Machine-learning estimates, not calculations

According to ML-estimated HSE06, the titanium–copper complex (Ti_Hf–Cuᵢ) in m-hafnium oxide (remark: shallow levels aren't counted) has a transition level above valence band (+2/+1) of 2.39 eV.
According to surrogate HSE06, diffusion of the Se_Te-V_Te complex in zincblende zinc telluride in F4̄3m (+2 charge state) has a migration barrier of 1.54 eV.